Read every value below as a machine-learned estimate of what the stated method would give, not as a calculation or measurement. Some random noise has been added.

Density functional theory with ML-estimated HSE06 puts the complex binding energy for neutral pair from neutral constituents (positive = bound) for the As–Na complex (As_N–Naᵢ) in β-Si₃N₄ at about 0.2 eV.
What does ML-estimated HSE06 give for the trapping energy (energy released when the neutral cluster binds one more neutral interstitial) of a vacancy with one Be on neighbouring lattice sites in diamond cubic Si (Fd-3m) after capturing interstitial C? about 5.7 eV.
The short answer is that the ML-estimated r2SCAN separation energy per unit area (after relaxation, impurity kept on the side that minimizes the energy) for an overlayer of Nb (110) on Ta-terminated TaN (0001) (tungsten carbide structure) with N at 0.85 monolayer coverage at the buried interface (remark: not checked against measurements) is 5.38 J/m².
For the Ta interstitial at the interface between NbGe₂ and SiGe (110) (remark: an idealized interface), we find the ML-estimated r2SCAN dopant segregation energy to be about -2.8 eV.
Turning to a defect pair of Nb on the Si site and Ca on the Ge site in zinc-blende SiGe (F-43m, cubic, ordered alloy phase), the ML-estimated HSE06 Eb (positive = bound) for neutral defects amounts to about 3.51 eV.
The binding energy of the complex for neutral defects (energy cost of separating the pair) that ML-estimated HSE06 assigns to the sodium-tellurium pair (Na_i–Te_Si) in diamond cubic silicon is about 0.1 eV.
Question: For Sr-terminated SrZrO₃ (101) (orthorhombic perovskite structure) coated with Mo (110), with S at 3.0 atoms per nm² at the boundary (remark: this method failed a lab check: a work of adhesion's change between two substrates), what is the relaxed work of separation (impurity left on the energetically preferred surface) in ML-estimated r²SCAN+rVV10? Answer: 0.7 J/m².
